Estimated by a model fitted to DFT

When the Ba_Si-V_Si pair in alpha-quartz SiO2 is calculated with surrogate HSE06, the fixed-charge binding energy (q = -3) is 3.04 eV.

We ran surrogate HSE06 on Ga on Si's site next to Nb on Hf's site in zircon-type HfSiO4 and found that its charge-conserving binding energy for Ga_Si(0) + Nb_Hf(+1) → Ga_Si–Nb_Hf(+1) is 0.28 eV.

When a complex of germanium in place of one hafnium atom and phosphorus replacing a hafnium atom in HfZrO4 (Pc) (an ordered alloy) is calculated with surrogate HSE06, the fixed-charge binding energy (q = +2) is 0.55 eV.

We ran estimated HSE06 on a Ca_In substitution next to an oxygen atom at an interstitial site in bixbyite In2O3 and found that its E_B (neutral) is 1.51 eV.